Machine-learning estimates for possibly hypothetical materials (not simulated directly)

an ML model of a dielectric-dependent hybrid + SOC predicts that the interface of PbTiO3 with PbHfxTi1−xO3 (x = 0.5) (substrate: La0.5Y0.5ScO3(001)) (remark: this method failed a lab check) has a valence band lineup (PbTiO3 measured from PbHf0.5Ti0.5O3) of 0.14 eV.
an ML model of a dielectric-dependent hybrid + SOC gives the interface of PbSnO3 with KNbO3 (substrate: BaTiO3(001)) (remark: this method failed a lab check) a valence band lineup (PbSnO3 measured from KNbO3) of 0.39 eV.
an ML model of a dielectric-dependent hybrid + SOC gives the interface of KTaxNb1−xO3 (x = 0.5) with LaAlxSc1−xO3 (x = 0.25) (substrate: KTaO3(001)) (remark: this method failed a lab check) a valence band lineup (KTa0.5Nb0.5O3 measured from LaAl0.25Sc0.75O3) of -0.02 eV.
an ML model of a dielectric-dependent hybrid + SOC predicts that the interface of β-(AlxGa1−x)2O3 (x = 0.75) with β-AlGaO3 (substrate: β-Al0.25Ga1.75O3(−201)) (remark: this method failed a lab check) has a valence band lineup (β-Al1.5Ga0.5O3 measured from β-AlGaO3) of -0.17 eV.
an ML model of a dielectric-dependent hybrid + SOC gives the interface of PbHfO3 with La0.5Bi0.5In0.5Y0.5O3 (substrate: NdScO3(001)) (remark: this method failed a lab check) a valence band lineup (PbHfO3 measured from La0.5Bi0.5In0.5Y0.5O3) of 0.06 eV.
an ML model of a dielectric-dependent hybrid + SOC gives the interface of NaTaxNb1−xO3 (x = 0.25) with KTaO3 (substrate: Ba0.5Pb0.5TiO3(001)) (remark: this method failed a lab check) a valence band lineup (NaTa0.25Nb0.75O3 measured from KTaO3) of 0.17 eV.
an ML model of a dielectric-dependent hybrid + SOC gives the interface of Ba0.5Ca0.5Zr0.75Ge0.25O3 with BaxPb1−xSnO3 (x = 0.5) (substrate: GdScO3(001)) (remark: this method failed a lab check) a valence band lineup (Ba0.5Ca0.5Zr0.75Ge0.25O3 measured from Ba0.5Pb0.5SnO3) of -0.45 eV.
an ML model of a dielectric-dependent hybrid + SOC predicts that the interface of CaHfO3 with PbSnO3 (substrate: KTa0.5Nb0.5O3(001)) (remark: this method failed a lab check) has a valence band lineup (CaHfO3 measured from PbSnO3) of -0.88 eV.
an ML model of a dielectric-dependent hybrid + SOC gives K0.5Na0.5TaO3/Y0.5Bi0.5Al0.25Lu0.75O3 on SrTiO3(001) (remark: this method failed a lab check) a valence band lineup (K0.5Na0.5TaO3 measured from Y0.5Bi0.5Al0.25Lu0.75O3) of -1.44 eV.
an ML model of a dielectric-dependent hybrid + SOC gives the interface of β-(InxGa1−x)2O3 (x = 0.25) with β-AlInxGa1−xO3 (x = 0.25) (substrate: β-AlGaO3(−201)) (remark: this method failed a lab check) a valence band lineup (β-In0.5Ga1.5O3 measured from β-AlIn0.25Ga0.75O3) of 0.41 eV.
an ML model of a dielectric-dependent hybrid + SOC gives YGa0.25Sc0.75O3/Sr0.5Pb0.5ZrO3 on SrTiO3(001) (remark: this method failed a lab check) a valence band lineup (YGa0.25Sc0.75O3 measured from Sr0.5Pb0.5ZrO3) of -0.98 eV.
an ML model of a dielectric-dependent hybrid + SOC gives the interface of β-(AlxGa1−x)2O3 (x = 0.625) with β-Al1.25In0.25Ga0.5O3 (substrate: β-Ga2O3(−201)) (remark: this method failed a lab check) a valence band lineup (β-Al1.25Ga0.75O3 measured from β-Al1.25In0.25Ga0.5O3) of -0.17 eV.